Task: estimate the ML-r2SCAN result for SrCa12La2Ag6 [#129].
Answer: CIELAB lightness 86.1

Task: estimate the ML-r2SCAN result for Y2Cu2Bi [#127].
Answer: CIELAB lightness 77.3